crystal	space group	theory	result
Au in Cu at 550 K	-	ML-DFT-r2SCAN	free energy of segregation to grain boundaries -0.33 eV
tetragonal Ir$_{2}$Ag	I4/mmm, No. 139	ML-DFT-r2SCAN	formation energy 0.16 eV/atom